README: all listed values are machine-learned estimates of what the stated method would give and should not be cited as calculations or measurements. Some random noise has been added.

This section concerns one Pt atom in place of a host Si atom adjacent to Ru at a site normally held by Si in SiGe, ordered as zinc blende (the real alloy is random) (remark: all defects neutral), whose pairwise binding energy in ML-predicted HSE06 is 0.59 eV.
We consider the Ni(111)-on-Ga2O3(0001) (corundum structure) interface carrying an amount of O equivalent to 0.62 ML (remark: this method failed a lab check: a work of adhesion's change between two substrates), for which the ML-predicted r2SCAN+rVV10 work of adhesion (energy per area to part the interface into relaxed surfaces, leaving the impurity where the energy is lower) is 1.14 J/m².
The short answer is that the ML-predicted r2SCAN relaxed interfacial work of separation for Au(111) in contact with Nb-ended NbB2(0001) (aluminium diboride structure) across an interface containing 0.85 ML of Cl (remark: not checked against measurements) is about 0.1 J/m².
The ML-predicted r2SCAN functional places the work of separation (relaxed, with the impurity staying on whichever surface gives the lower energy) for TiAl(101) on BeAl2O4(101) (olivine structure) with N at an areal density of 6.2 nm^-2 between them (remark: not checked against measurements) at 1.76 J/m2.
ML-predicted HSE06 puts the interstitial-to-cluster binding energy for silicon containing interstitial S attached to the dopant-decorated vacancy P3V (remark: all defects neutral) at about 2.63 eV.
In the ML-predicted r2SCAN description of the TiN(001)/C49-type TiSi2(111) interface after the addition of N impurities at 2.9e14 cm⁻² (remark: not checked against measurements), the interfacial work of separation (both surfaces relaxed, impurity retained by the one that binds it more strongly) is 0.9 J/m².
If ML-predicted HSE06 is used for the Nb interstitial added to a monovacancy with one Al substituted in its first shell in Si (Fd-3m), the resulting incremental binding energy (separate cluster and interstitial minus the combined complex, all neutral) is 2.5 eV.
What does ML-predicted HSE06 give for the overall cluster binding energy (all species neutral, positive when more stable than the fully separated parts) of the dopant-decorated vacancy Te2S2V in Si? about 11.26 eV.
The ML-predicted HSE06 binding energy (separated minus paired, all defects neutral) for the 1NN complex of an interstitial vanadium atom with the Cl_i defect in GaAs (F-43m) is about 1.2 eV.
For reference, the ML-predicted HSE06 pairwise binding energy for the 1NN complex of one Ta atom in an interstitial position with a single Cd atom replacing Si in SiC (F-43m) (remark: all defects neutral) is about 3.35 eV.
Checked the ML-predicted r2SCAN relaxed separation work (lower of the values for leaving the impurity on the film or on the substrate) for the Ru(0001)/LaAlO3(10-10) (rhombohedral perovskite structure) boundary decorated with 7.1 atoms/nm² of N (remark: not checked against measurements) and got about 0.8 J/m².
At the ML-predicted r2SCAN level, the interfacial dopant segregation energy for Hf5Ge3 on SiGe(001) with the B_i defect at the interface (remark: an idealized interface) is -3.0 eV.
Turning to Sc at an interstitial site sitting between the Na (bcc) film and the Si(001) surface (remark: an idealized interface), the ML-predicted r2SCAN bulk-to-interface transfer energy (dopant energy at the best interface site minus that in the semiconductor) amounts to about -1.5 eV.
The relaxed work of adhesion obtained with ML-predicted r2SCAN+rVV10 for the interface between Pd(111) and Ti-ended aluminium diboride-type TiB2(0001) containing N at 1/3 monolayer coverage (remark: this method has passed no lab check, and failed one on pairs that react) is 3.3 J/m².
For a system consisting of Cr occupying one In site adjacent to C occupying one In site in bixbyite In2O3, the ML-predicted HSE06 pair binding strength (energy by which the neutral pair lies below its separate neutral constituents) is about -0.1 eV.
For a substitutional Ga atom at the junction of amorphous SiO2 and Ge(001) (remark: an idealized interface; a learned potential made the glass), we find the ML-predicted r2SCAN segregation energy (final minus initial energy as the dopant leaves the semiconductor interior for the best interface site) to be -0.53 eV.
[ML-predicted r2SCAN+rVV10] The relaxed work of separation (impurity left on the energetically preferred surface) for Sn(100)/TaC(001) (rock salt structure) with Si at an areal density of 11.9 nm^-2 between film and substrate (remark: this method has passed no lab check, and failed one on pairs that react) is 1.3 J/m2.
